Ir0.67Se1.96S0.04 (ML-estimated lattice part of the thermal conductivity: 3.65 W m⁻¹ K⁻¹)